# Estimates from a network trained on simulations for materials that may not exist (not simulated directly)

## Hf–La–Zr–Al–O glass (25.1 at.% Hf, 3.8 at.% La, 2.8 at.% Zr, 2.8 at.% Al and 65.6 at.% O)
ML-r2SCAN+rVV10 results
remark: a learned potential made the glass
formation energy: -3.71 eV/atom

## amorphous S51Ti28Se14Si7 oxide
ML-r2SCAN+rVV10 results
remark: a learned potential made the glass
formation energy: -2.13 eV/atom

## GeTeSe glass (atomic ratio Ge:Te:Se = 57:5:38)
ML-r2SCAN+rVV10 results
remark: a learned potential made the glass
formation energy: -0.04 eV/atom

## Si–Ca–O–N glass (34.1 at.% Si, 3.8 at.% Ca, 42.2 at.% O and 19.9 at.% N)
ML-r2SCAN+rVV10 results
remark: a learned potential made the glass
formation energy: -2.32 eV/atom